Surrogate-model predictions

4H-SiC [P63mc], N on C's site next to Sb on C's site by surrogate HSE → E_b (E_F at the VBM, isolated defects minus complex) -0.24 eV
gallium nitride (GaN), O at the N position complexed with Cu at the Ga position (O_N–Cu_Ga) by ML-HSE → E_b (Cu_Ga× + O_N• ⇌ (Cu_Ga–O_N)•, isolated defects minus complex) 0.38 eV
θ-Al₂O₃, vacancy on the Al sublattice complexed with P at the O position (V_Al–P_O) by ML-predicted HSE → E_b (P_O•••• + V_Al• ⇌ (P_O–V_Al)•••••, isolated defects minus complex) 7.89 eV
Ge, substitutional O atom complexed with a substitutional B atom (O_Ge–B_Ge) by surrogate HSE → E_b (B_Ge′ + O_Ge• ⇌ (B_Ge–O_Ge)×, isolated defects minus complex) 0.4 eV